# Output of a DFT surrogate for materials that may not exist

ML-HSE06 with spin–orbit coupling gives Ge/In0.1875Al0.8125As on GaAs(001) an estimated band gap Eg of Ge of 0.73 eV.
ML-HSE06 with spin–orbit coupling predicts that the InₓGa₁₋ₓP (x = 0.375)/AlP₁₋ₓSbₓ (x = 0.1875) heterojunction, pseudomorphic on GaAs(001) has an estimated band gap Eg of In₀.₃₇₅Ga₀.₆₂₅P of 1.96 eV.
ML-HSE06 with spin–orbit coupling predicts that the In₀.₂₅Ga₀.₇₅As₀.₃₁₂₅P₀.₆₈₇₅/In₀.₁₈₇₅Al₀.₃₇₅Ga₀.₄₃₇₅P heterojunction, pseudomorphic on In₀.₁₈₇₅Al₀.₈₁₂₅P(001) has an estimated band gap Eg of In₀.₂₅Ga₀.₇₅As₀.₃₁₂₅P₀.₆₈₇₅ of 1.86 eV.
ML-HSE06 with spin–orbit coupling predicts that the In₀.₆₈₇₅Al₀.₃₁₂₅As₀.₇₅P₀.₂₅/InAs₁₋ₓPₓ (x = 0.375) heterojunction, pseudomorphic on GaP(001) has an estimated band gap Eg of In₀.₆₈₇₅Al₀.₃₁₂₅As₀.₇₅P₀.₂₅ of 1.06 eV.
ML-HSE06 with spin–orbit coupling gives In0.125Ga0.875As/ZnSe on ZnSe(001) an estimated band gap Eg of In₀.₁₂₅Ga₀.₈₇₅As of 1.10 eV.
ML-HSE06 with spin–orbit coupling predicts that Al0.25Ga0.75P0.1875Sb0.8125/MgSe0.25Te0.75 on AlAs0.25Sb0.75(001) has an estimated band gap Eg of Al₀.₂₅Ga₀.₇₅P₀.₁₈₇₅Sb₀.₈₁₂₅ of 0.90 eV.
ML-HSE06 with spin–orbit coupling predicts that the Si₁₋ₓGeₓ (x = 0.90625)/In₀.₁₈₇₅Al₀.₀₆₂₅Ga₀.₇₅As₀.₃₇₅P₀.₆₂₅ heterojunction, pseudomorphic on Ge(001) has an estimated band gap Eg of Si₀.₀₉₃₇₅Ge₀.₉₀₆₂₅ of 0.78 eV.
ML-HSE06 with spin–orbit coupling predicts that the HgₓCd₁₋ₓS (x = 0.6875)/Hg₀.₀₆₂₅Mg₀.₉₃₇₅S₀.₈₁₂₅Te₀.₁₈₇₅ heterojunction, pseudomorphic on InP(001) has an estimated band gap Eg of Hg₀.₆₈₇₅Cd₀.₃₁₂₅S of 0.79 eV.
ML-HSE06 with spin–orbit coupling gives the InₓGa₁₋ₓP (x = 0.4375)/GaAs₁₋ₓPₓ (x = 0.625) heterojunction, pseudomorphic on GaAs(001) an estimated band gap Eg of In₀.₄₃₇₅Ga₀.₅₆₂₅P of 1.96 eV.
ML-HSE06 with spin–orbit coupling gives the In₀.₃₇₅Al₀.₀₆₂₅Ga₀.₅₆₂₅As/In₀.₁₂₅Al₀.₈₇₅As₀.₈₁₂₅P₀.₁₈₇₅ heterojunction, pseudomorphic on GaAs(001) an estimated band gap Eg of In₀.₃₇₅Al₀.₀₆₂₅Ga₀.₅₆₂₅As of 0.94 eV.
ML-HSE06 with spin–orbit coupling predicts that the In₀.₅Ga₀.₅As₀.₉₃₇₅P₀.₀₆₂₅/InAs heterojunction, pseudomorphic on GaSb(001) has an estimated band gap Eg of In₀.₅Ga₀.₅As₀.₉₃₇₅P₀.₀₆₂₅ of 0.288 eV.
ML-HSE06 with spin–orbit coupling predicts that the GaAs₁₋ₓSbₓ (x = 0.625)/In₀.₈₁₂₅Ga₀.₁₈₇₅As₀.₅P₀.₅ heterojunction, pseudomorphic on InP(110) has an estimated band gap Eg of GaAs₀.₃₇₅Sb₀.₆₂₅ of 0.66 eV.
ML-HSE06 with spin–orbit coupling gives the Ge/ZnₓMg₁₋ₓS (x = 0.125) heterojunction, pseudomorphic on InAs(110) an estimated band gap Eg of Ge of 0.105 eV.
ML-HSE06 with spin–orbit coupling gives the In₀.₁₂₅Al₀.₃₇₅Ga₀.₅As₀.₅₆₂₅P₀.₄₃₇₅/MgS heterojunction, pseudomorphic on GaAs(001) an estimated band gap Eg of In₀.₁₂₅Al₀.₃₇₅Ga₀.₅As₀.₅₆₂₅P₀.₄₃₇₅ of 2.03 eV.
ML-HSE06 with spin–orbit coupling predicts that the InₓGa₁₋ₓAs (x = 0.4375)/InₓGa₁₋ₓP (x = 0.25) heterojunction, pseudomorphic on GaAs(001) has an estimated band gap Eg of In₀.₄₃₇₅Ga₀.₅₆₂₅As of 0.79 eV.
ML-HSE06 with spin–orbit coupling predicts that the ZnSe₁₋ₓTeₓ (x = 0.3125)/ZnₓMg₁₋ₓSe (x = 0.8125) heterojunction, pseudomorphic on GaAs(001) has an estimated band gap Eg of ZnSe₀.₆₈₇₅Te₀.₃₁₂₅ of 1.84 eV.
ML-HSE06 with spin–orbit coupling predicts that the GaAs/InₓAl₁₋ₓP (x = 0.5625) heterojunction, pseudomorphic on In₀.₉₃₇₅Al₀.₀₆₂₅P(001) has an estimated band gap Eg of GaAs of 0.71 eV.
ML-HSE06 with spin–orbit coupling gives the GaAs₁₋ₓSbₓ (x = 0.4375)/In₀.₃₇₅Al₀.₃₇₅Ga₀.₂₅P heterojunction, pseudomorphic on GaAs(001) an estimated band gap Eg of GaAs₀.₅₆₂₅Sb₀.₄₃₇₅ of 0.86 eV.
ML-HSE06 with spin–orbit coupling gives the AlP/InP₁₋ₓSbₓ (x = 0.4375) heterojunction, pseudomorphic on GaP(001) an estimated band gap Eg of AlP of 2.18 eV.
ML-HSE06 with spin–orbit coupling predicts that the InₓGa₁₋ₓAs (x = 0.8125)/MgS₁₋ₓSeₓ (x = 0.6875) heterojunction, pseudomorphic on InP(001) has an estimated band gap Eg of In₀.₈₁₂₅Ga₀.₁₈₇₅As of 0.429 eV.
ML-HSE06 with spin–orbit coupling gives the AlₓGa₁₋ₓAs (x = 0.8125)/AlAs heterojunction, pseudomorphic on InP(001) an estimated band gap Eg of Al₀.₈₁₂₅Ga₀.₁₈₇₅As of 1.61 eV.
ML-HSE06 with spin–orbit coupling predicts that the Ge/ZnS₁₋ₓSeₓ (x = 0.6875) heterojunction, pseudomorphic on Ge(001) has an estimated band gap Eg of Ge of 0.73 eV.
ML-HSE06 with spin–orbit coupling predicts that the AlAs₁₋ₓPₓ (x = 0.5625)/In₀.₁₈₇₅Ga₀.₈₁₂₅As₀.₆₂₅P₀.₃₇₅ heterojunction, pseudomorphic on Ge(110) has an estimated band gap Eg of AlAs₀.₄₃₇₅P₀.₅₆₂₅ of 2.00 eV.
ML-HSE06 with spin–orbit coupling gives the Si₁₋ₓGeₓ (x = 0.03125)/Si₁₋ₓGeₓ (x = 0.5625) heterojunction, pseudomorphic on Si₀.₇₅Ge₀.₂₅(001) an estimated band gap Eg of Si₀.₉₆₈₇₅Ge₀.₀₃₁₂₅ of 0.97 eV.